Estimated by a model fitted to DFT

Compound	Theory	Remark	Ideal work of separation [J/m2]
ScF3 (110) on InN (11-20)	ML-predicted r²SCAN+rVV10	-	1.13
In (001) on FeRh (100)	ML-predicted r²SCAN+rVV10	-	2.7
CoSi2 (111) on α-W (110)	ML-predicted r²SCAN+rVV10	-	4.49
I4/mcm Pt3Ge(112) on Pm-3m Pd3Sn(110)	ML-predicted r²SCAN+rVV10	-	3.45
Ta2Te3 (20-1) on Sr3SiO (100)	ML-predicted r²SCAN+rVV10	this method failed a lab check: work of separation	0.99
Bi (01-12) on TiAl (001)	ML-predicted r²SCAN+rVV10	-	2.96
Cu2WS4 (001) on LaSF (001)	ML-predicted r²SCAN+rVV10	-	0.26
TiN(001) on Bi2O3(−101) (bismite structure)	ML-predicted r²SCAN+rVV10	this method failed a lab check: a work of adhesion's change between two substrates	1.26
TiN (100) on BiOCl (001)	ML-predicted r²SCAN+rVV10	this method failed a lab check: work of separation	0.56
Ti (0001) on La2Zr2O7 (110)	ML-predicted r²SCAN+rVV10	this method failed a lab check: work of separation	1.58
La2BiO2 (101) on CoAl (100)	ML-predicted r²SCAN+rVV10	-	2.68
Fd-3m LuRh2(110) on Cmc21 WP2(021)	ML-predicted r²SCAN+rVV10	-	4.02
Mo (100) on hexagonal Si3N4 (10-10)	ML-predicted r²SCAN+rVV10	this method failed a lab check: work of separation	3.36
TaB (010) on TiB (101)	ML-predicted r²SCAN+rVV10	-	5.01
MnSb (10-10) on Pr2O2Te (101)	ML-predicted r²SCAN+rVV10	this method failed a lab check: work of separation	0.61
TaN (10-11) [P-62m] on V3Si (100)	ML-predicted r²SCAN+rVV10	-	4.03
LaCuO3 (11-20) on Pt5Se4 (001)	ML-predicted r²SCAN+rVV10	-	0.92
Co2B (101) on BAs (110)	ML-predicted r²SCAN+rVV10	this method failed a lab check: work of separation	2.71
F-43m AlP(100) on F-43m GaP(100)	ML-predicted r²SCAN+rVV10	-	2.37
Pm-3m RuAl(110) on I4/mmm Ba2HfS4(110)	ML-predicted r²SCAN+rVV10	this method failed a lab check: work of separation	1.6
As2Te3 (100) on Rb2O (110)	ML-predicted r²SCAN+rVV10	-	0.65
Pm-3m ScRh3(100) on Fm-3m Li2O(111)	ML-predicted r²SCAN+rVV10	this method failed a lab check: work of separation	1
TiAlN2 (001) [rock salt (100)] on HfTe5 (010)	ML-predicted r²SCAN+rVV10	-	0.97
RbSmS2 (0001) on SnSb2Te4 (0001)	ML-predicted r²SCAN+rVV10	-	0.27
Co(0001) on Si-ended Mo5Si3(110) (W5Si3 structure)	ML-predicted r²SCAN+rVV10	this method has passed no lab check, and failed one on pairs that react	4.25
WP2 (010) on Cu (111)	ML-predicted r²SCAN+rVV10	-	2.23
HfC (100) on Pt2Si3 (0001)	ML-predicted r²SCAN+rVV10	-	2.9
Ti2O (01-11) on TaAs2 (20-1)	ML-predicted r²SCAN+rVV10	-	3.13
LiCl (100) on Sr3Ti2O7 (001)	ML-predicted r²SCAN+rVV10	-	0.53
Li (110) on V2GaC (0001)	ML-predicted r²SCAN+rVV10	-	2.14
I4/mmm MoSi2(001) on Cmmm Ta5B6(010)	ML-predicted r²SCAN+rVV10	-	4.15
NaTaO3 (010)/RuAl (110) interface	ML-predicted r²SCAN+rVV10	this method failed a lab check: a work of adhesion's change between two substrates	0.79